Properties predicted by machine learning for possibly hypothetical materials (not calculations):

Formula; Theory; Result
La2O2Te (103) (I4/mmm)/MoSe2 (0001) (P6_3/mmc); ML-r²SCAN+rVV10 with HSE06 band edges; valence band offset of La2O2Te with respect to MoSe2 0.71 eV
Ag3PSe4 (110) (Pmn2_1)/B6O (0001) (R-3m); ML-r²SCAN+rVV10 with HSE06 band edges; valence band offset of Ag3PSe4 with respect to B6O 1.52 eV